Machine-learning estimates, not calculations

Task: estimate the estimated r2SCAN result for interstitial Ge [+2] in Al2O3 (corundum).
Answer: migration barrier 2.51 eV

Task: estimate the ML-r2SCAN result for migration of interstitial gold in BN in P63/mmc (hexagonal, charge 0).
Answer: migration enthalpy 0.25 eV

Task: estimate the surrogate r2SCAN result for Ta(i) with charge 0 in ZnTe (zinc-blende).
Answer: migration barrier 1.41 eV

Q: What does ML-r2SCAN give for Hf_Y + V_Y complex [-2] in YOF in R-3m (rhombohedral)?
A: The diffusion barrier is 3.19 eV.

Task: estimate the estimated r2SCAN result for the Be_Hf-V_Hf pair in charge state -6 in monoclinic HfO2.
Answer: migration enthalpy 1.82 eV

Q: What does ML-predicted r2SCAN give for Sc on Si moving with a neighbouring V_Si, q = +3 in 3C-SiC?
A: The migration barrier is 5.24 eV.

Q: What does surrogate r2SCAN give for Ti hopping via vacancies in Al in Fm-3m (fcc, on Al's site, paired with a vacancy of Al)?
A: The energy barrier for diffusion (excluding formation) is 1.41 eV.

Task: estimate the ML-r2SCAN result for F migration by the interstitial mechanism in Rh in Fm-3m (fcc).
Answer: migration barrier 0.85 eV

Q: What does ML-predicted HSE06 give for Zn in interstitial configuration with charge 0 in AlAs (zinc-blende)?
A: The migration barrier is 0.92 eV.

Task: estimate the ML-predicted r2SCAN result for interstitially diffusing Br [+1] in GaSb (zinc-blende).
Answer: migration barrier 1.03 eV

Q: What does ML-predicted r2SCAN give for mobile interstitial Sn in the +4 charge state in ZnS (zinc-blende)?
A: The migration barrier is 1.81 eV.

Q: What does surrogate r2SCAN give for Sc(i) with charge +3 in Ga2O3 (β-phase)?
A: The migration barrier is 0.83 eV.

Q: What does surrogate r2SCAN give for Ru on interstitial sites [+1] in rutile TiO2?
A: The migration energy is 1.78 eV.